Hf₅N₂ (C2/c)
functional: ML-r2SCAN, quasi-harmonic to first order
r²SCAN orientation-averaged coefficient of linear thermal expansion at 300 K: 6.1 ppm/K